Values estimated by a neural network (not calculations).

- Pm-3m Ti3AlC(110) on R-3m AgScO2(01-12): ML-r2SCAN+rVV10 with HSE06 band edges (remark: this method failed a lab check) φ_Bn 0.85 eV
- Fm-3m ZrB12 (110)/R-3 CaPtF6 (01-12), fit 2: ML-r2SCAN+rVV10 with HSE06 band edges (remark: this method failed a lab check) φ_Bn 1.33 eV
- P42/mnm CoGa3 (001)/P63mc AlN (11-20): ML-r2SCAN+rVV10 with HSE06 band edges (remark: this method failed a lab check) φ_Bn 2.82 eV
- I4/mmm TiAl3 (101)/P-4m2 InGaP2 (100) [zincblende (110)]: ML-r2SCAN+rVV10 with HSE06 band edges (remark: this method failed a lab check) φ_Bn 0.80 eV
- Fm-3m Th (111)/P-43m Cu3TaSe4 (110): ML-r2SCAN+rVV10 with HSE06 band edges (remark: this method failed a lab check) φ_Bn 0.73 eV
- Fm-3m Al (110)/Pnna GeAsSe (001): ML-r2SCAN+rVV10 with HSE06 band edges (remark: this method failed a lab check) φ_Bn 0.86 eV
- I-43d Cu15Si4 (110)/P-3m1 ZrTe2 (0001): ML-r2SCAN+rVV10 with HSE06 band edges (remark: this method failed a lab check) φ_Bn 0.14 eV
- Fm-3m ZrC(100) on I4/mmm Rb2HgO2(001): ML-r2SCAN+rVV10 with HSE06 band edges (remark: this method failed a lab check) φ_Bn 2.35 eV
- P6222 TaGe2 (0001)/R3m GeSe (11-20): ML-r2SCAN+rVV10 with HSE06 band edges (remark: this method failed a lab check) φ_Bn 0.70 eV
- Pm-3m TaIr3 (100)/P-421m AgYTe2 (100): ML-r2SCAN+rVV10 with HSE06 band edges (remark: this method failed a lab check) φ_Bn 1.14 eV
- Fm-3m Al(100) on P21/c LaVO4(011): ML-r2SCAN+rVV10 with HSE06 band edges (remark: this method failed a lab check) φ_Bn 0.60 eV
- Fm-3m TaN (100)/Pnma AlO2H (100): ML-r2SCAN+rVV10 with HSE06 band edges (remark: this method failed a lab check) φ_Bn 2.32 eV
- Pm-3m NiAl (110)/Fm-3m CaS (100): ML-r2SCAN+rVV10 with HSE06 band edges (remark: this method failed a lab check) φ_Bn 1.12 eV
- P63/mmc V2AlC (0001)/P63/mmc InSe (0001): ML-r2SCAN+rVV10 with HSE06 band edges (remark: this method failed a lab check) φ_Bn 0.58 eV
- Fd-3m TiW (111) [bcc (111)]/P63/mmc Li3As (0001): ML-r2SCAN+rVV10 with HSE06 band edges (remark: this method failed a lab check) φ_Bn -0.09 eV
- Pm-3m SmRh(100) on Fm-3m ThO2(111), fit 2: ML-r2SCAN+rVV10 with HSE06 band edges (remark: this method failed a lab check; 4f levels left out) φ_Bn 2.12 eV
- C2/m TaAs2 (20-1)/P213 RuSi (100): ML-r2SCAN+rVV10 with HSE06 band edges (remark: this method failed a lab check) φ_Bn 0.41 eV
- I4/mmm In (101)/Pm-3m SrZrO3 (110): ML-r2SCAN+rVV10 with HSE06 band edges (remark: this method failed a lab check) φ_Bn 1.10 eV
- P63/mmc Hf (0001)/P-3m1 CaCd2As2 (0001): ML-r2SCAN+rVV10 with HSE06 band edges (remark: this method failed a lab check) φ_Bn 0.31 eV
- Fm-3m ScSb (100)/Fm-3m BaF2 (111): ML-r2SCAN+rVV10 with HSE06 band edges (remark: this method failed a lab check) φ_Bn 2.25 eV
- I4/mmm MoSi2 (001)/P-3m1 Ge2Sb2Te5 (0001): ML-r2SCAN+rVV10 with HSE06 band edges (remark: this method failed a lab check) φ_Bn 0.02 eV
- P4/mmm FeNi (001)/P42/mnm MgF2 (100), fit 2: ML-r2SCAN+rVV10 with HSE06 band edges (remark: this method failed a lab check) φ_Bn 2.65 eV
- Fd-3m Bi2Ru2O7(111) on I222 Ag2BaSnSe4(010): ML-r2SCAN+rVV10 with HSE06 band edges (remark: this method failed a lab check) φ_Bn 0.57 eV
- R3m NiS (10-11)/P-3m1 CaMg2N2 (0001): ML-r2SCAN+rVV10 with HSE06 band edges (remark: this method failed a lab check) φ_Bn 2.68 eV
- Im-3m K (110)/P4/nmm BaHI (001): ML-r2SCAN+rVV10 with HSE06 band edges (remark: this method failed a lab check) φ_Bn 0.03 eV
- Pm-3n Nb3Sn (110)/Fm-3m LiBr (110), fit 2: ML-r2SCAN+rVV10 with HSE06 band edges (remark: this method failed a lab check) φ_Bn 2.03 eV
- Fm-3m VN (100)/I-42d MgGeP2 (001): ML-r2SCAN+rVV10 with HSE06 band edges (remark: this method failed a lab check) φ_Bn 1.25 eV
- Fm-3m Pt (100)/P63/mmc LiO (11-20): ML-r2SCAN+rVV10 with HSE06 band edges (remark: this method failed a lab check) φ_Bn 2.17 eV
- P6422 TaSi2 (0001)/F-43m TiPtSn (110): ML-r2SCAN+rVV10 with HSE06 band edges (remark: this method failed a lab check) φ_Bn 0.72 eV
- P6/mmm NbAu2 (10-10)/P-4m2 InGaAs2 (100) [zincblende (110)], fit 2: ML-r2SCAN+rVV10 with HSE06 band edges (remark: this method failed a lab check) φ_Bn 0.05 eV
- Pm-3m BaMoO3(110) on Fm-3m HfO2(111): ML-r2SCAN+rVV10 with HSE06 band edges (remark: this method failed a lab check) φ_Bn 1.70 eV
- Pnma Ir2Si(001) on Fm-3m CaO(100): ML-r2SCAN+rVV10 with HSE06 band edges (remark: this method failed a lab check) φ_Bn 2.22 eV